Rough figures, taken from calculations and perturbed at random

- wurtzite GaN, N vacancy directly beside Li occupying one Ga site: approximate HSE06 transition level for +1/-1 relative to the VBM 1.48 eV
- monoclinic HfO2, complex of Sn at a Hf site and a Ti_Hf substitution: approximate HSE06 ε(-1/-3) above the valence band maximum 4.93 eV
- β-Si3N4, Mg on Si's site next to interstitial H: approximate HSE06 ε(0/-1) referenced to the valence band edge 0.87 eV
- theta-Al2O3 [C2/m], vacancy left by a missing O atom paired with an empty O lattice site at nearest-neighbour distance: approximate HSE06 (remark: at or just beyond a band edge in HSE06) -1/-2 level relative to the VBM 6.9 eV